# A fitted model's guesses for materials that may not exist

| crystal | space group | functional | inverse volume compressibility [GPa] |
|---|---|---|---|
| K3La3ZrO8 | R-3m, rhombohedral | ML-DFT (r2SCAN) | 65 |
| Mn2RhPt | I4/mmm, tetragonal | ML-DFT (r2SCAN) | 177 |
| ScTiZn6 | P-6m2 | ML-DFT (r2SCAN) | 102 |
| CoMn4O8 | C2/m, monoclinic | ML-r2SCAN+U | 85 |
| BaCoSi | P4/nmm, tetragonal | ML-r2SCAN+rVV10 | 24 |
| La2Rh4ZnBi3 | P-4m2 | ML-DFT (r2SCAN) | 108 |
| TlEuCl3 | Pm-3m, cubic | ML-r2SCAN+rVV10 | 29 |
| Y6PSe5 | C2/m, monoclinic | ML-r2SCAN+rVV10 | 82 |
| ReRuOsB6 | P6mm, hexagonal | ML-DFT (r2SCAN) | 323 |
| SrGaAlSe4 | Ima2 | ML-r2SCAN+rVV10 | 37 |
| Ba4TeSe2O | Imma, orthorhombic | ML-r2SCAN+rVV10 | 40 |
| CaNiGe | Pnma | ML-DFT (r2SCAN) | 73 |
| RbTm3BSbO8F2 | C2/m, monoclinic | ML-DFT (r2SCAN) | 117 |
| SiSb2 | P6/mmm, hexagonal | ML-DFT (r2SCAN) | 40 |
| ZrW6Sn4 | R-3m | ML-DFT (r2SCAN) | 179 |
| GaOF | P4_12_12, tetragonal | ML-DFT (r2SCAN) | 127 |